Learned estimates of DFT results for real and hypothetical materials:

| formula | symmetry | system | theory | remark | result |
|---|---|---|---|---|---|
| tetragonal CuInSe2(101)/trigonal Te(10-10) heterointerface | - | - | ML-r2SCAN+rVV10 with HSE06 band edges | - | valence band discontinuity ΔEv (positive if higher in the film) -0.57 eV |
| BaTbPt4 | F-43m | - | ML-r2SCAN, quasi-harmonic to first order | - | average linear CTE at 300 K (r2SCAN) 12.0 ppm/K |
| Mn3B4 | P-4m2 | - | ML-r²SCAN | - | r2SCAN plasma frequency 2.88 eV |
| LaCuOSe | P4/nmm | - | ML-r²SCAN | - | static dielectric constant 19.6 |
| Nb2P2PdO10 | C222 | - | ML-r²SCAN | without LO-TO splitting | highest phonon wavenumber at q = 0 (without LO–TO splitting) 1123 cm⁻¹ |
| Si0.46875Ge0.5Sn0.03125/Zn0.8125Mg0.1875Se on Ge(110) | - | - | ML-HSE06 + SOC | this method failed a lab check | valence band discontinuity ΔEv (positive if higher in the first layer) 1.44 eV |
| AgVO3 | Cm | P on O's site | an ML model of the study of a defect (r2SCAN, against HSE06's band edges) | further charges may be stable | formation energy of the defect with the Fermi level at mid-gap, under growth conditions that favour it 6.83 eV |
| non-crystalline Si0.93Ca0.04B0.03O1.748N0.132 | - | - | ML-r2SCAN+rVV10 | a learned potential made the glass | volumetric mass density 2.31 g/cm³ |
| amorphous Zr87Zn13 oxide | - | - | ML-r2SCAN+rVV10 | a learned potential made the glass | volumetric mass density 5.55 g/cm³ |
| α-Pa(110) on monoclinic Sr2B2O5(100), coincidence cell 3 | - | - | ML-r2SCAN+rVV10 | this method failed a lab check | work of interfacial separation 0.83 J m⁻² |
| SrSeO4 | P21/m | carbon incorporated on the oxygen sublattice (C_O) | ML-HSE06 | further charges may be stable | (+/0) donor level above the valence band 3.41 eV |
| spinel CdCo2O4 | - | - | ML-r²SCAN | - | E_form -1.30 eV per atom |
| non-crystalline (SnO2)0.62(ZnO)0.293(Ga2O3)0.087 | - | - | ML-r2SCAN+rVV10 | a learned potential made the glass | volumetric mass density 6.23 g/cm³ |
| amorphous La60Hf24Pb13Si3 oxide | - | - | ML-r2SCAN with HSE06's shift | a learned potential made the glass; this method failed a lab check | estimated Tauc gap 3.78 eV |
| Sr3P2 | I-42d | (001) surface, from the bulk band edges | ML-HSE06 | - | ionization potential (IP) 3.48 eV |
| non-crystalline Hf0.89Ta0.11O0.822N0.822 | - | - | ML-r2SCAN with HSE06's shift | a learned potential made the glass; this method failed a lab check | estimated Tauc gap 3.16 eV |
| ordered AgAlSe0.5S1.5 | Pmc21 | - | ML-DD-RSH-CAM with spin-orbit coupling | - | estimated band gap 3.41 eV |
| Y(0001) bonded to LaB6(111) (calcium hexaboride type) | - | - | ML-r2SCAN+rVV10 | this method failed a lab check | work of separation (WoS) 2.44 J m⁻² |
| WIr on diamond(001) | - | - | ML-r²SCAN | - | interface energy E_int 4.24 J m⁻² |
| MoO2Cl2 | R32 | - | ML-HSE06 | - | estimated band gap 3.46 eV |
| non-crystalline (Al2O3)0.64(Sc2O3)0.36 | - | - | ML-r2SCAN with HSE06's shift | a learned potential made the glass; this method failed a lab check | estimated Tauc gap 5.81 eV |
| Ca2Cu[Sc(OH)4]2(OH)4 | P-1 | - | ML-r2SCAN+rVV10 | - | shear modulus 29.7 GPa |
| V2Rh(112) surface | I4/mmm | - | ML-r²SCAN | - | work function 3.98 eV |
| HfZrAl6 | I4mm | (100) surface | ML-r²SCAN | - | surface energy per unit area 1.68 J m⁻² |